1. AgY5Dy11Sr2ClO30 [P21/c]: ML-r²SCAN CBM effective mass 7 m_e
2. Al2GaAs3 [Cc], arsenic interstitial: ML-r2SCAN+rVV10 with HSE06 band edges (remark: further charges may be stable) (0/+) thermodynamic transition level above the valence band edge 0.7 eV
3. melt-quenched amorphous (In2O3)0.43(K2O)0.38(Ga2O3)0.19: ML-r2SCAN+rVV10 (remark: a learned potential made the glass) mass density (ρ) 5.0 g/cc
4. Mg3Se2S [Cc], manganese dopant on a magnesium site: ML-r2SCAN+rVV10 with HSE06 band edges (remark: further charges may be stable) acceptor ionization energy (−/0) 4.0 eV
5. B10As6Se3S3 [Pna21]: ML-r2SCAN+rVV10 (remark: without LO-TO splitting) highest optical phonon frequency at Γ 827 cm⁻¹
6. Ca8Ti2NbGeN11 [P21/m], neutral Ti vacancy, Ti-rich: ML-r²SCAN E_form 8.3 eV
7. melt-quenched amorphous Si0.6Y0.31Al0.09O0.57N0.82: ML-r²SCAN (remark: a learned potential made the glass) zero-frequency dielectric constant 12
8. TlPbGaF6 [P312], Tl vacancy: ML-HSE06 (remark: further charges may be stable) (0/+) thermodynamic transition level above the valence band edge 0.8 eV